Estimates for ideal, clean interfaces

- Pm-3m LuMg(100) on Fm-3m HfN(100): surrogate r2SCAN+rVV10 ideal work of separation (W_sep) 2.4 J/m^2
- FePd (001) [P4/mmm]/GeO2 (10-11) [P3121] interface: surrogate r2SCAN+rVV10 (remark: this method failed a lab check: work of separation) ideal work of separation (W_sep) 2.8 J/m^2